This document contains no calculations or measurements, only machine-learned estimates of what each named method would give. Some random noise has been added.

Within ML-estimated hybrid DFT (HSE06), the pair binding energy (neutral pair from neutral constituents, positive = bound) for a pair made of Fe at an interstitial site and Y at a substitutional site in Ge comes to about 2.2 eV.
Checked the ML-estimated hybrid DFT (HSE06) complex binding energy (positive means attraction) for neutral defects for a substitutional tungsten atom neighboring a substitutional tungsten atom (W_Ge–W_Ge) in diamond-cubic Ge and got about 1.09 eV.
Within the ML-estimated hybrid DFT (HSE06) approximation, the interstitial trapping energy (energy before capture minus energy after, neutral charge states throughout) for one S atom in an interstitial position bound to the dopant-decorated vacancy Ga2V in α-germanium takes the value 5.0 eV.
We report the ML-estimated hybrid DFT (HSE06) complex binding energy (neutral pair from neutral constituents, positive if bound) for Co on Ge's site next to interstitial Ni in diamond-cubic Ge (Fd-3m) as about 1.6 eV.
Turning to a single Cu interstitial added to a monovacancy with four Mg substituted in its first shell in Ge (remark: all defects neutral), the ML-estimated hybrid DFT (HSE06) interstitial-to-cluster binding energy amounts to about 2.23 eV.
For a vacant site bordered by two Sb and one Ga in substitutional positions in Si-I, the total binding energy (neutral cluster relative to all its separate neutral parts, positive if bound) expected from ML-estimated hybrid DFT (HSE06) is 4.6 eV.
The ML-estimated hybrid DFT (HSE06) number for the binding energy for neutral pair from neutral constituents (energy released on pairing) of the Ru$_{\mathrm{Si}}$-Y$_{\mathrm{Si}}$ complex in Si is 2.2 eV.
ML-estimated hybrid DFT (HSE06) puts the stepwise interstitial binding energy for the Pt_i defect added to a vacancy whose nearest neighbours include three As in diamond cubic Si (Fd-3m) (remark: all defects neutral) at 3.1 eV.
According to ML-estimated hybrid DFT (HSE06), the binding energy (positive if they attract) (between neutral defects) for the (B(Ge) + Niᵢ) complex in diamond-cubic germanium equals 1.1 eV.
When a defect pair of a substitutional Zn impurity and a Nb interstitial defect in diamond cubic Si is treated with ML-estimated hybrid DFT (HSE06), the binding energy for neutral pair from neutral constituents (isolated defects minus complex) is 2.6 eV.
Q: What is the ML-estimated hybrid DFT (HSE06) association energy (energy cost of separating the pair) for neutral defects for an yttrium–silver defect pair (Y_Si–Ag_i) in zinc-blende Si0.5Ge0.5 (ordered mixed crystal)? A: about 2.89 eV.
Next is the Ni_i defect trapped by a cluster of four Mg substituted next to a vacancy in α-germanium, where ML-estimated hybrid DFT (HSE06) puts the sequential binding energy (energy with which the preformed neutral cluster holds one further neutral interstitial) at 1.64 eV.
Note on a vacancy with one Mg and one Te on neighbouring lattice sites in diamond cubic Si (Fd-3m): total binding energy (fully separated minus clustered, neutral charge states throughout) with ML-estimated hybrid DFT (HSE06) is 5.4 eV.
The short answer is that the ML-estimated hybrid DFT (HSE06) association energy for neutral pair from neutral constituents (> 0 is attractive) for a W_Ge-Zrᵢ pair in zinc-blende Si₀.₅Ge₀.₅ (F4̄3m, cubic, an ordered alloy) is 2.4 eV.
